# ML estimates for possibly hypothetical materials (not simulated directly)

Crystal & Functional & Interface energy [J/m²] \\
\hline
ScNiGa$_2$/GaSb(110) contact & ML-r2SCAN & 0.71 \\
PdTe$_2$/In$_2$AsP(001) contact & ML-r2SCAN & 0.56 \\
Pd3Sn on Ge(111) & ML-r2SCAN & 0.18 \\
WIr/GaAs(001) contact & ML-r2SCAN & 1.40 \\